Surrogate-model predictions

formula; theory; remark; result
LiCoO2(0001) with a WS2(0001) overlayer; ML-estimated r2SCAN+rVV10; -; work per unit area to separate the interface into two free surfaces 0.5 J m⁻²
Ni(001) in contact with rhombohedral perovskite-type LaAlO3(10−10); ML-estimated r2SCAN+rVV10; this method failed a lab check: a work of adhesion's change between two substrates; reversible work per unit area to separate the interface into two free surfaces 1.5 J m⁻²
Hf2Si(101) with a Ru2B3(10-10) overlayer; ML-estimated r2SCAN+rVV10; -; work per unit area to separate the interface into two free surfaces 4.7 J m⁻²
CuAu(101) in contact with molybdenum disilicide-type WSi2(001); ML-estimated r2SCAN+rVV10; this method has passed no lab check, and failed one on pairs that react; reversible work per unit area to separate the interface into two free surfaces 2.8 J m⁻²